Estimated by a model fitted to DFT

ScAl3(110) on top of Mn2Au(110) by ML-predicted r²SCAN+rVV10 → W_sep 2.5 J/m²
SrHBr(001) on top of GaSb(100) by ML-predicted r²SCAN+rVV10 → W_sep 0.44 J/m²
CaAg(001) on top of KAuO2(010) by ML-predicted r²SCAN+rVV10 (remark: this method failed a lab check: work of separation) → W_sep 0.79 J/m²
CaS(100) on top of LaAsTe(001) by ML-predicted r²SCAN+rVV10 → W_sep 0.83 J/m²
P6422 TaSi2(0001) on Fm-3m Fe3Al(100) by ML-predicted r²SCAN+rVV10 → W_sep 4.56 J/m²
Mo2GaC(0001) on top of GaAs(111)A by ML-predicted r²SCAN+rVV10 (remark: this method failed a lab check: work of separation) → W_sep 2.95 J/m²
Pt2B(0001) on top of NbPd3(001) by ML-predicted r²SCAN+rVV10 → W_sep 4.57 J/m²
Co2MnGa(110) on top of AuI(001) by ML-predicted r²SCAN+rVV10 (remark: this method failed a lab check: work of separation) → W_sep 0.66 J/m²
YSe(100) on top of ZnFe2O4(100) by ML-predicted r²SCAN+rVV10 (remark: this method failed a lab check: work of separation) → W_sep 2.96 J/m²
CuAl2(101) on top of LaMg(100) by ML-predicted r²SCAN+rVV10 → W_sep 2.39 J/m²
VB2(10-11) on top of Sc2O2S(0001) by ML-predicted r²SCAN+rVV10 (remark: this method failed a lab check: work of separation) → W_sep 0.66 J/m²
Fd-3m LaRh2(100) on Im-3m V(100) by ML-predicted r²SCAN+rVV10 → W_sep 4.41 J/m²
FeAs2(001) on top of CaZnF4(101) by ML-predicted r²SCAN+rVV10 → W_sep 0.91 J/m²
TaN(11-20) [P-6m2] on top of Xe(111) by ML-predicted r²SCAN+rVV10 (remark: this method failed a lab check: work of separation) → W_sep 0.15 J/m²
Ti(0001) on top of Rb2S(111) by ML-predicted r²SCAN+rVV10 (remark: this method failed a lab check: work of separation) → W_sep 0.69 J/m²
NbSi2(0001) on top of La4Ti3O12(0001) by ML-predicted r²SCAN+rVV10 (remark: this method failed a lab check: work of separation) → W_sep 1.13 J/m²